Estimates for ideal, clean interfaces

| formula | functional | remark | work of separation W_sep [J m⁻²] |
|---|---|---|---|
| P4132 Ta3Al2C(100) on Fd-3m Gd2Ti2O7(100) | estimated r2SCAN+rVV10 | this method failed a lab check: work of separation | 2.23 |
| Fm-3m Al(111) on P-6m2 InSe(0001) | estimated r2SCAN+rVV10 | this method failed a lab check: work of separation | 0.37 |